Estimates from a network trained on simulations for materials that may not exist (not simulated directly)

Formula & Symmetry & Functional & Plasma frequency [eV] \\
\hline
Sr6PtZn2 & P2_1/c & ML-r2SCAN & 1.9 \\
LaIn2Ge & P4/mmm & ML-r2SCAN & 6.4 \\
SrTeGa & C2/m & ML-r2SCAN & 1.4 \\
HfCo3B4 & P6_3/m & ML-r2SCAN & 2.0 \\